LiGaSi2O6 in C2/c by ML-DFT-r2SCAN => shear elastic modulus 75 GPa
LaIr₂/Si(111) stack, with Ca segregation by ML-r2SCAN with HSE06 band edges (remark: this method failed a lab check) => Φ_Bn 0.54 eV
(110)-oriented Sn₂AgBi surface in Fm3̄m by ML-RPBE => adsorption energy of atomic hydrogen at the GGA-RPBE level 0.40 eV
amorphous Ta₀.₉Sc₀.₁O₂.₀₆N₀.₂₃ deposited on Ga₂AsSb by ML-r2SCAN with hybrid band edges (remark: a learned potential made the glass; this method failed a lab check) => conduction band offset E_c(Ta₀.₉Sc₀.₁O₂.₀₆N₀.₂₃) − E_c(Ga₂AsSb) 1.48 eV
amorphous 67ZrO₂-33SrO (mol%) by ML-r2SCAN+rVV10 (remark: a learned potential made the glass) => density ρ 5.03 g/cm^3
Yb in P63/mmc, dilute Bi solute by ML-DFT-r2SCAN => solution enthalpy referenced to the pure solute element -2.19 eV
amorphous Ge38As36Te26 by ML-r2SCAN+rVV10 (remark: a learned potential made the glass) => modulus of elasticity 35.0 GPa
Al₇Cr₃Te₁₄ in P3 by ML-r2SCAN+rVV10 => shear elastic modulus 15.0 GPa
ordered MgSe₀.₅S₀.₅ in R3̄m by ML-HSEsol => estimated E_gap 2.97 eV
Sc₃ZrP₃ in Fm3̄m by ML-DFT-r2SCAN => intraband plasma frequency 2.90 eV
I41/amd ThSiO4(110) on P-3m1 HfS2(0001) by ML-r2SCAN+rVV10 (remark: this method failed a lab check) => work of separation W_sep 0.30 J m-2
Ca₂InS₄ in P1̄ by ML-DFT-HSE06 => clamped-ion dielectric permittivity ε(∞) 4.93
BL SnAsS₃ by ML-r2SCAN+rVV10 (remark: this method failed a lab check) => ideal work of separation 0.294 J m-2
I4̄ InPS₄(100) with a Fm3̄m CoSi₂(110) overlayer by ML-r2SCAN+rVV10 with HSE06 band edges (remark: this method failed a lab check) => Φ_Bn 1.81 eV
La7Mg2N8 in P-3m1 by ML-DFT-r2SCAN => shear elastic modulus 59 GPa
(103)-oriented CdIn₂SiAs₄ surface in I4̄2m by ML-DFT-r2SCAN => γ_surf 0.70 J m-2
I4/mmm Ba₂ZrO₄(110) with a Pm3̄m RuAl(110) overlayer by ML-r2SCAN+rVV10 with HSE06 band edges (remark: this method failed a lab check) => Φ_Bn 1.37 eV
amorphous 88Nb₂O₅-12In₂O₃ (mol%) by ML-DFT-r2SCAN (remark: a learned potential made the glass) => zero-frequency dielectric constant 22.6
GeP₂ in Pbam by ML-DFT-r2SCAN => shear elastic modulus 16.0 GPa
(001)-oriented K₈Pd₃H₈ surface in C2/m, from the bulk band edges by ML-DFT-r2SCAN => VBM depth below vacuum 2.45 eV
crystalline NiZr on amorphous HfO2 with 7 O/nm² between them by ML-DFT-r2SCAN (remark: a learned potential made the glass) => work of separation W_sep without relaxation 3.66 J m-2
amorphous As70Mg30 oxynitride with 21% N by an ML model of a learned potential => density ρ 3.82 g/cm^3
amorphous Ge50Sc28Ta22 oxynitride with 37% N by ML-DFT-HSE06 (remark: a learned potential made the glass) => estimated bandgap energy with band tails included 3.62 eV
Cs₃Ba₂P₄NO₁₂ in P3̄m1 by ML-DFT-r2SCAN => shear elastic modulus 20.6 GPa